{"compound": "C6H10Ba2O12S2", "space_group": "P21/m", "system": "evaluated at temperature T = 300 K", "method": "ML-r2SCAN", "wave-like tunneling share of κ_L in percent": 30.0}